NiMo (Pm-3m, no. 221), (110) slab; ML-r2SCAN; adsorption energy of O by r2SCAN -1.6 eV
GdSi3 (Pm-3m, no. 221), (111) slab; ML-RPBE; adsorption energy of OH by RPBE -0.8 eV